At the ML-r²SCAN+rVV10 level, RhTe5 (space group P-6) (remark: without LO-TO splitting) shows a highest optical phonon frequency at Γ of 181 cm⁻¹. According to ML-r²SCAN, the (0001) face of Rb3WO3F3 (space group R3) (from the bulk band edges) has an ionization energy of 5.53 eV. According to ML-r²SCAN, B6TiO12 (space group R-3) has a heat of formation of -2.46 eV atom⁻¹. At the ML-DD-RSH-CAM level, Zn vacancy in Zn4GeSiS4 (space group Fddd) (remark: further charges may be stable) shows a (0/1-) charge transition level above the VBM of 0.60 eV.